{"compound": "MgHfN2", "space_group": "I41/amd", "system": "interstitial H", "method": "ML-r²SCAN with HSE06 band edges", "remark": "further charges may be stable", "transition level ε(0/+) measured from the VBM [eV]": 1.8}